Surrogate-model predictions

With ML-r2SCAN+rVV10, we obtain for the I-42d silica(100)/Fd-3m yttrium dititanate (110) interface a work of separation W_sep of 1.9 J m⁻².
Calculations on the Fd-3m magnesium aluminate (100)/Pbca zinc monoantimonide (100) interface with ML-r2SCAN+rVV10 yield a work of separation W_sep of 1 J m⁻².
Calculations on the Fm-3m copper(110)/Cmc21 disilicon dinitride oxide (110) interface with ML-r2SCAN+rVV10 (remark: this method failed a lab check: work of separation) yield a work of separation W_sep of 1.7 J m⁻².
With ML-r2SCAN+rVV10, we obtain for P6/mmm YSi2(10-10) on Pnnm CrB4(100) a work of separation W_sep of 3.8 J m⁻².